Surrogate-model predictions

ML-r2SCAN+rVV10 gives orthorhombic CuTe(001) on rhombohedral Ba₂NF(101̄4) (remark: this method failed a lab check: work of separation) a work of separation W_sep of 0.7 J m-2.
ML-r2SCAN+rVV10 gives P63/mmc Na3As(0001) on R-3m Ca2PI(0001) a work of separation W_sep of 0.22 J m-2.